Q: What does ML-DD-RSH-CAM give for Zr on Y's site in YCuS2 [Pnma] (remark: further charges may be stable)?
A: The transition level above valence band (0/-1) is 2.94 eV.